Output of a DFT surrogate for known or invented materials.

formula; space group; system; theory; remark; result
Ni2O(SeO4); No. 141; -; ML-r²SCAN+U; without LO-TO splitting; ω_max(Γ) 908 1/cm
melt-quenched amorphous Se0.65Ge0.25In0.1; -; -; ML-r²SCAN+rVV10; a learned potential made the glass; formation energy per atom -0.28 eV per atom
ZnCdGe2Sb2As2(103); No. 76; -; ML-r²SCAN+rVV10; -; ionization potential (IP) 4.88 eV
SrPtCr; No. 14; -; ML-r²SCAN; -; shear modulus μ 26.5 GPa
Ba4Ca3ZnIn3SnGe2; No. 139; -; ML-HSE; -; estimated energy gap 0.00 eV
ZrO2 with a Zr3Sr overlayer; -; -; ML-r²SCAN; a learned potential made the glass; unrelaxed work of separation 3.17 J/m²
PbSnO3/Ba0.5Sr0.5ZrO3 interface on a (001) PrScO3 substrate; -; -; an ML model of a dielectric-dependent hybrid+SOC; this method failed a lab check; conduction band step from the first layer to the second layer 1.54 eV
Mg13NiTe7Se7; R3; -; ML-HSEsol; -; estimated energy gap 2.00 eV
SbAsO5; No. 5; -; ML-r²SCAN; -; r2SCAN electronic dielectric constant 3.38
Na4Li8Sn3Se2S10; C2; -; ML-HSEsol; -; formation energy per atom -1.14 eV per atom
Hf4Zr9Mn3ZnGa10Pd; Amm2; -; ML-r²SCAN; -; bulk modulus K 120 GPa
As2Te3; C2/m; Se on As's site; ML-DD-RSH-CAM; further charges may be stable; ε(-1/0) − Ev 0.45 eV
Sc (0001)/SrO (001); -; -; ML-r²SCAN+rVV10 with HSE06 band edges; -; electron injection barrier 0.48 eV
Ir3Zn2Sn2; R-3m; -; ML-r²SCAN; -; estimated energy gap 0.00 eV
RbAgHg2Br6; No. 148; -; ML-r²SCAN+rVV10; -; hole effective mass 2.68 m0
Hf3TiGeSb4S15; Pc; -; ML-r²SCAN+rVV10; -; electron effective mass 1.69 m0